Machine-learning estimates, not calculations

ML-r2SCAN+rVV10 run on F-43m ZnSe(111)A on P-3m1 ZrSe2(0001) finished: interface separation energy = 0.4 J m-2
ML-r2SCAN+rVV10 run on orthorhombic AlO2H(100) on a rock-salt MgO(100) substrate finished: interface separation energy = 0.7 J m-2
ML-r2SCAN+rVV10 run on cubic Si(100) on an orthorhombic InI(010) substrate finished: interface separation energy = 0.8 J m-2
ML-r2SCAN+rVV10 run on hexagonal YB2(10-11) on a β-W(110) substrate finished: interface separation energy = 3.5 J m-2
ML-r2SCAN+rVV10 run on rock-salt NdTe(100) on a MAX-phase Ti2GaN(10-10) substrate finished: interface separation energy = 1 J m-2
ML-r2SCAN+rVV10 run on Pm-3m RuAl(110) on Pnma MoO3(100) (remark: this method failed a lab check: work of separation) finished: interface separation energy = 1.5 J m-2
ML-r2SCAN+rVV10 run on C40 TaGe2(10-10) on a cubic BaSnO3(110) substrate (remark: this method failed a lab check: work of separation) finished: interface separation energy = 2.5 J m-2
ML-r2SCAN+rVV10 run on rhombohedral Bi(01-12) on a monoclinic Pt3Si(11-1) substrate finished: interface separation energy = 1.9 J m-2
ML-r2SCAN+rVV10 run on orthorhombic HfSi2(010) on a bcc Li(111) substrate finished: interface separation energy = 2.4 J m-2
ML-r2SCAN+rVV10 run on P-3m1 SrMg2As2(0001) on P63/mmc Na3P(0001) finished: interface separation energy = 0.7 J m-2
ML-r2SCAN+rVV10 run on tetragonal MnAl(001) on a pyrite-type PdSb2(110) substrate finished: interface separation energy = 2.7 J m-2
ML-r2SCAN+rVV10 run on monoclinic CoGe(110) on a cubic YH2(110) substrate finished: interface separation energy = 2.1 J m-2
ML-r2SCAN+rVV10 run on tetragonal Ni2B(101) on a fluorite CaF2(111) substrate (remark: this method failed a lab check: work of separation) finished: interface separation energy = 0.8 J m-2
ML-r2SCAN+rVV10 run on Fm-3m Co2MnGe(110) on Pnma SrNbO3(100) finished: interface separation energy = 2.7 J m-2
ML-r2SCAN+rVV10 run on hexagonal MoC(11-20) on a rhombohedral Al6Ge5(10-11) substrate (remark: this method failed a lab check: work of separation) finished: interface separation energy = 3.1 J m-2
ML-r2SCAN+rVV10 run on fcc Al(100) on a rhombohedral Pd20Te7(01-12) substrate finished: interface separation energy = 3 J m-2
ML-r2SCAN+rVV10 run on cubic SrHg(110) on a rhombohedral RbSmO2(10-14) substrate (remark: this method failed a lab check: work of separation) finished: interface separation energy = 0.7 J m-2
ML-r2SCAN+rVV10 run on Mo(110) on Si-ended RuSi(111) (caesium chloride structure) (remark: this method has passed no lab check, and failed one on pairs that react) finished: work of interfacial separation per unit area = 4.3 J m-2
ML-r2SCAN+rVV10 run on cubic LaSn3(111) on a hexagonal WSe2(0001) substrate (remark: this method failed a lab check: work of separation) finished: interface separation energy = 0.5 J m-2
ML-r2SCAN+rVV10 run on trigonal Li2CeP2(10-11) on a cubic RbF(100) substrate finished: interface separation energy = 0.5 J m-2
ML-r2SCAN+rVV10 run on P42/mnm MnF2(110) on Pm-3m CsPbF3(110) finished: interface separation energy = 0.7 J m-2
ML-r2SCAN+rVV10 run on P63/mmc Co(0001) on P21/m ZrSe3(001) (remark: this method failed a lab check: work of separation) finished: interface separation energy = 1.4 J m-2
ML-r2SCAN+rVV10 run on MAX-phase Ti2AlN(0001) on a hexagonal Hf5Al3N(0001) substrate finished: interface separation energy = 4.3 J m-2
ML-r2SCAN+rVV10 run on bcc V(110) on an orthorhombic FeSe2(010) substrate (remark: this method failed a lab check: work of separation) finished: interface separation energy = 3 J m-2